Surrogate-model predictions

film of orthorhombic BiTi₈O₇(010) on tetragonal TiAl₃(112) by ML-estimated r²SCAN+rVV10 -> work per unit area to separate the interface into two free surfaces 1.87 J m⁻²
film of monoclinic La₂SiO₅(100) on HfO₂(010) (Pbca) by ML-estimated r²SCAN+rVV10 -> work per unit area to separate the interface into two free surfaces 1.79 J m⁻²
film of orthorhombic BaPd(010) on hexagonal ZrB₂(11-20) by ML-estimated r²SCAN+rVV10 -> work per unit area to separate the interface into two free surfaces 1.78 J m⁻²
film of trigonal TiSe₂(0001) on stannite-type Cu₂CdSnTe₄(101) by ML-estimated r²SCAN+rVV10 (remark: this method failed a lab check: work of separation) -> work per unit area to separate the interface into two free surfaces 0.27 J m⁻²
P63/mmc BaAgSb(10-12) on Pnma BaCu2Se2(001) by ML-estimated r²SCAN+rVV10 -> work per unit area to separate the interface into two free surfaces 1.35 J m⁻²
Pnma Ca2Si(011) on P42/mmc PtS(112) by ML-estimated r²SCAN+rVV10 -> work per unit area to separate the interface into two free surfaces 2.58 J m⁻²
film of tetragonal AlInAs₂(100) [zincblende (110)] on cubic ZnSe(100) by ML-estimated r²SCAN+rVV10 -> work per unit area to separate the interface into two free surfaces 0.7 J m⁻²
film of cubic RuS₂(100) on pyrochlore La₂Sn₂O₇(100) by ML-estimated r²SCAN+rVV10 -> work per unit area to separate the interface into two free surfaces 1.19 J m⁻²
P63/mmc Mg(10-11) on R-3m RbTmO2(10-14) by ML-estimated r²SCAN+rVV10 (remark: this method failed a lab check: work of separation) -> work per unit area to separate the interface into two free surfaces 0.82 J m⁻²
film of orthorhombic NiSi(011) on orthorhombic Sr₂Ge(100) by ML-estimated r²SCAN+rVV10 (remark: this method failed a lab check: work of separation) -> work per unit area to separate the interface into two free surfaces 1.8 J m⁻²
film of hexagonal Mg(0001) on orthorhombic Nb₅B₆(010) by ML-estimated r²SCAN+rVV10 -> work per unit area to separate the interface into two free surfaces 2.74 J m⁻²
Pm-3m NiAl(110) on P4/nmm LaOF(101) by ML-estimated r²SCAN+rVV10 (remark: this method failed a lab check: work of separation) -> work per unit area to separate the interface into two free surfaces 0.99 J m⁻²
film of hexagonal ZrB₂(10-11) on trirutile-type MgTa₂O₆(100) by ML-estimated r²SCAN+rVV10 (remark: this method failed a lab check: work of separation) -> work per unit area to separate the interface into two free surfaces 1.62 J m⁻²
film of monoclinic Lu₂WO₆(100) on HfO₂(011) (Pbca) by ML-estimated r²SCAN+rVV10 -> work per unit area to separate the interface into two free surfaces 2.11 J m⁻²
film of hexagonal Hf₂S(10-12) on tetragonal MgSiAs₂(110) by ML-estimated r²SCAN+rVV10 (remark: this method failed a lab check: work of separation) -> work per unit area to separate the interface into two free surfaces 2.59 J m⁻²
film of orthorhombic CoB(210) on orthorhombic perovskite SrNbO₃(010) by ML-estimated r²SCAN+rVV10 -> work per unit area to separate the interface into two free surfaces 2.49 J m⁻²